Estimates, from a fitted model

ML-estimated room-temperature thermal conductivity [W/(cm K)]
Sc5BaO7F3: 0.0307
barium hafnium sulfide (Ba3Hf2S7): 0.0096
aluminum gallium bismuth sulfide (Al2GaBiS6): 0.0106
FeGaS2Se: 0.0326
copper gallium indium selenide (CuGa0.62In0.38Se2): 0.0354
Bi2C2O7: 0.0142
SrGa2GeS6 (R3, No. 146): 0.0101
RbNdZn2Cd2S6: 0.0106
ytterbium indium arsenide (Yb5In2As6): 0.0190
niobium tantalum boride (Nb0.2655Ta0.6195B2): 0.63
cadmium mercury telluride (Cd0.95Hg0.05Te): 0.0242
iron iridium sulfide (Fe2Ir2S7): 0.083
ordered Mg0.5Zn0.5GeP2: 0.157
ytterbium copper oxide (Yb2CuO4): 0.0498
BaSrBiS3F: 0.0078
strontium nickel phosphide (SrNiP): 0.190